Machine-learning estimates, not calculations

{"compound": "ScGe(111) on MgAl2Se4(0001)", "method": "estimated r²SCAN+rVV10", "remark": "this method failed a lab check: work of separation", "work of separation [J/m^2]": 0.35}
{"compound": "V3Ge(100) on RbCl(100)", "method": "estimated r²SCAN+rVV10", "remark": "this method failed a lab check: work of separation", "work of separation [J/m^2]": 0.89}